# Neural-network predictions for real and hypothetical materials (not first-principles results)

Calculations on an As-for-W substitution in tungsten disulphide (WS2) (space group R3m, rhombohedral) (in the growth that favours it most) with ML-r2SCAN+rVV10 with HSE06 band edges (remark: further charges may be stable) yield a formation energy with Fermi level in mid gap of 2.8 eV.
With an ML model of the study of a defect (r2SCAN+rVV10, against HSE06's band edges, with one trapped carrier's self-interaction removed), we obtain for a Pd-for-Zn substitution in lithium zinc aluminum sulfide LiZn2AlS4 (space group Pc, monoclinic) (remark: further charges may be stable) a defect's formation energy in mid-gap, under the growth that favours it of 1.3 eV.
Calculations on a Co-for-In substitution in CdIn2GeP4 (space group I-42m, tetragonal) (in the growth that favours it most) with ML-r2SCAN with HSE06 band edges (remark: further charges may be stable) yield a formation energy with Fermi level in mid gap of 1.8 eV.
With ML-r2SCAN+rVV10 with HSE06 band edges, we obtain for P on S's site in CsAg5S3 (space group P42/mnm) (in the growth that favours it most) (remark: further charges may be stable) a formation energy with Fermi level in mid gap of 1.9 eV.
With ML-r2SCAN with HSE06 band edges, we obtain for an Al-for-Mo substitution in AgTlZnMoSe4 (space group I-4, tetragonal) (in the growth that favours it most) (remark: further charges may be stable) a formation energy with Fermi level in mid gap of 0.6 eV.
With ML-r2SCAN+rVV10 with HSE06 band edges, we obtain for a Tm-for-Ca substitution in barium calcium aluminum phosphide Ba2CaAl2P4 (space group C2/m, monoclinic) (in the growth that favours it most) (remark: further charges may be stable) a formation energy with Fermi level in mid gap of -0.2 eV.
Calculations on a Nb-for-W substitution in strontium tungsten oxide (SrWO4) (space group I41/a, tetragonal) (in the growth that favours it most) with ML-r2SCAN with HSE06 band edges (remark: further charges may be stable) yield a formation energy with Fermi level in mid gap of 0.7 eV.
Calculations on a La self-interstitial in lanthanum indium sulfide La4In2S9 (space group P-3c1, trigonal) (in the growth that favours it most) with ML-r2SCAN+rVV10 with HSE06 band edges (remark: further charges may be stable) yield a formation energy with Fermi level in mid gap of 1.1 eV.
With ML-r2SCAN with HSE06 band edges, we obtain for an Al-for-Mg substitution in magnesium zinc sulfide MgZn3S4 (space group I-42m, tetragonal) (in the growth that favours it most) (remark: further charges may be stable) a formation energy with Fermi level in mid gap of -0.5 eV.
Calculations on a F-for-S substitution in scandium indium sulfide ScInS3 (space group Cmc21, orthorhombic) (in the growth that favours it most) with ML-r2SCAN+rVV10 with HSE06 band edges (remark: further charges may be stable) yield a formation energy with Fermi level in mid gap of 1.1 eV.
With ML-r2SCAN with HSE06 band edges, we obtain for a missing Ca atom in titanite-type CaAlSiO4F (in the growth that favours it most) (remark: further charges may be stable) a formation energy with Fermi level in mid gap of 0.2 eV.
Calculations on a Cd-on-Sc antisite in cesium cadmium scandium selenide CsCdScSe3 (space group P21/m, monoclinic) (in the growth that favours it most) with ML-r2SCAN with HSE06 band edges (remark: further charges may be stable) yield a formation energy with Fermi level in mid gap of 0.1 eV.
With ML-r2SCAN+rVV10 with HSE06 band edges, we obtain for a Li-for-Mg substitution in magnesium mercury selenide MgHg2Se3 (space group Imm2, orthorhombic) (in the growth that favours it most) (remark: further charges may be stable) a formation energy with Fermi level in mid gap of 0.3 eV.
Calculations on a missing Na atom in NaSr3GeSe3 (space group I-43m, cubic) (in the growth that favours it most) with ML-r2SCAN with HSE06 band edges (remark: further charges may be stable) yield a formation energy with Fermi level in mid gap of 0.6 eV.
Calculations on a Li interstitial defect in yttrium zinc sulfide Y2ZnS4 (space group Pnma, orthorhombic) (in the growth that favours it most) with ML-r2SCAN with HSE06 band edges (remark: further charges may be stable) yield a formation energy with Fermi level in mid gap of -0.4 eV.